Values estimated by a neural network for real and hypothetical materials (not calculations).

ML-r2SCAN+rVV10 run on Pm-3m TlCl(100) on C2/c VS4(11-1) finished: interfacial dipole shift = -0.18 eV
ML-r2SCAN+U shifted to the HSE06 gap run on ScCrTeO6 [P-31c] finished: n⊥c (λ = 589 nm) = 2.07
ML-r2SCAN meta-GGA run on Ce2Mg3Sc21 [P-42m] finished: interband contribution to ε2 at 1.25 eV = 31.0
ML-r2SCAN meta-GGA run on La2HfIr [Cmcm] finished: αs (opaque sample) = 40.6 %
ML-HSE06 hybrid DFT run on MgInVCl6 [C2] finished: predicted smallest direct gap = 1.76 eV
ML-r2SCAN+U run on YZn8Rh7F40 [R3m] finished: crystallographic density Dx = 4.75 g/cm^3
ML-r2SCAN+U and HSE06 run on CaMnGeO4 [Pmm2] finished: ε_ion = 6.0
ML-r2SCAN meta-GGA run on Hf3TaCo [I222] finished: elastic modulus (E) = 110 GPa